Surrogate-model predictions

estimated r²SCAN+rVV10 gives a film of C49 ZrSi₂(010) on orthorhombic InSbS₃(001) (remark: this method failed a lab check: work of separation) a work of separation W_sep of 2 J/m^2.

estimated r²SCAN+rVV10 gives Cmc21 MoP2(111) on Pm-3m RuAl(100) a work of separation W_sep of 5 J/m^2.